Estimated by a model fitted to DFT

estimated r2SCAN+rVV10 gives Pt3Sn (111) in contact with fluorite-structured ThO2 (111) (remark: this method failed a lab check: a work of adhesion's change between two substrates) a work of separation of 1.02 J/m².
estimated r2SCAN+rVV10 gives Ti2InN (0001)/Co2MnGa (111) a work of separation of 5.19 J/m².
estimated r2SCAN+rVV10 predicts that bcc W (110)/Lu (0001) has a work of separation of 3.99 J/m².
estimated r2SCAN+rVV10 predicts that Zr3Te (101)/ScAl3 (110) has a work of separation of 2.22 J/m².